RuAl(110)/Pb2OClF(010) interface; ML-r²SCAN+rVV10 with HSE06 band edges (remark: this method failed a lab check); n-type Schottky barrier: 0.79 eV
MoSi2(001)/CaS(100) interface; ML-r²SCAN+rVV10 with HSE06 band edges (remark: this method failed a lab check); n-type Schottky barrier: 1.26 eV
TaIr3(110)/Ba2ZnO3(001) interface; ML-r²SCAN+rVV10 with HSE06 band edges (remark: this method failed a lab check); n-type Schottky barrier: 1.31 eV
Fm-3m CoSi2(111) on Pca21 CoAsS(010); ML-r²SCAN+rVV10 with HSE06 band edges (remark: this method failed a lab check); n-type Schottky barrier: 0.71 eV
Fm-3m Cu(111) on Pnma LaGaO3(100); ML-r²SCAN+rVV10 with HSE06 band edges (remark: this method failed a lab check); n-type Schottky barrier: 1.93 eV
VIr3(100)/Cu2CdGeTe4(001) interface; ML-r²SCAN+rVV10 with HSE06 band edges (remark: this method failed a lab check); n-type Schottky barrier: 0.34 eV
Ti5Si3(0001)/monoclinic HfO2(10-1) interface; ML-r²SCAN+rVV10 with HSE06 band edges (remark: this method failed a lab check); n-type Schottky barrier: 1.16 eV
MoN(10-10)/BaHfN2(001) interface; ML-r²SCAN+rVV10 with HSE06 band edges (remark: this method failed a lab check); n-type Schottky barrier: 0.56 eV
Fe4N(110)/AgGaTe2(110) interface; ML-r²SCAN+rVV10 with HSE06 band edges (remark: this method failed a lab check); n-type Schottky barrier: 0.49 eV
HoHg(100)/SnNb2O6(001) interface; ML-r²SCAN+rVV10 with HSE06 band edges (remark: this method failed a lab check; 4f levels left out); n-type Schottky barrier: 0.25 eV
CuSe2(001)/AgAlTe2(101) interface; ML-r²SCAN+rVV10 with HSE06 band edges (remark: this method failed a lab check); n-type Schottky barrier: 1.46 eV
Ta2Se3(10-1)/MgAl2O4(100) interface; ML-r²SCAN+rVV10 with HSE06 band edges (remark: this method failed a lab check); n-type Schottky barrier: 2.80 eV
NbAs(001)/AlTaO4(010) interface; ML-r²SCAN+rVV10 with HSE06 band edges (remark: this method failed a lab check); n-type Schottky barrier: 0.62 eV
Re(0001)/Mg4Nb2O9(0001) interface; ML-r²SCAN+rVV10 with HSE06 band edges (remark: this method failed a lab check); n-type Schottky barrier: 1.24 eV
Im-3m Nb(110) on R-3m YOF(01-12); ML-r²SCAN+rVV10 with HSE06 band edges (remark: this method failed a lab check); n-type Schottky barrier: 2.01 eV
Nb5Te4(110)/HoNiSb(100) interface; ML-r²SCAN+rVV10 with HSE06 band edges (remark: this method failed a lab check; 4f levels left out); n-type Schottky barrier: 0.28 eV
MoSi2(110)/BaF2(111) interface; ML-r²SCAN+rVV10 with HSE06 band edges (remark: this method failed a lab check); n-type Schottky barrier: 2.58 eV
ScGe2(010)/SiC(110) (F-43m) interface; ML-r²SCAN+rVV10 with HSE06 band edges (remark: this method failed a lab check); n-type Schottky barrier: 0.53 eV
Nb(110)/La2O2S(0001) interface; ML-r²SCAN+rVV10 with HSE06 band edges (remark: this method failed a lab check); n-type Schottky barrier: 0.74 eV
Zr2InN(0001)/Sr3P2O8(0001) interface; ML-r²SCAN+rVV10 with HSE06 band edges (remark: this method failed a lab check); n-type Schottky barrier: 3.02 eV
CuAu(110)/c-BN(110) interface, lattice match 2; ML-r²SCAN+rVV10 with HSE06 band edges (remark: this method failed a lab check); n-type Schottky barrier: 2.63 eV
Ti5Si3(10-10)/cubic CdS(100) interface, lattice match 2; ML-r²SCAN+rVV10 with HSE06 band edges (remark: this method failed a lab check); n-type Schottky barrier: 0.27 eV
WSi2(110)/TaRuSb(100) interface; ML-r²SCAN+rVV10 with HSE06 band edges (remark: this method failed a lab check); n-type Schottky barrier: 0.51 eV
LiPd(0001)/MgF2(101) interface, lattice match 4; ML-r²SCAN+rVV10 with HSE06 band edges (remark: this method failed a lab check); n-type Schottky barrier: 2.22 eV